ML-r²SCAN+rVV10 with HSE06 band edges predicts that interstitial sulfur (S_i) in Ga1 S3 Tl1 (space group Cmc21, no. 36) (remark: further charges may be stable) has a (0/+1) defect level above the top of the valence band of 0.73 eV.

ML-r²SCAN with HSE06 band edges gives aluminum at the zirconium position (Al_Zr) in Cu1 In1 Se3 Zr1 (space group Cmcm, no. 63) (remark: further charges may be stable) a (0/+1) defect level above the top of the valence band of 0.02 eV.